Machine-learning estimates, not calculations

When Lu on Ga's site next to Ti on Ga's site in β-Ga2O3 (C2/m) is calculated with surrogate HSE06 (remark: shallow levels aren't counted), the donor level (0/+1) above E_v is 3.59 eV.
When Cd on B's site next to a vacancy of B in h-BN (P63/mmc) is calculated with ML-estimated HSE06, the association energy (positive means attraction) for (Cd_B–V_B)^+1 formed from Cd_B^+1 + V_B^0 is 4.12 eV.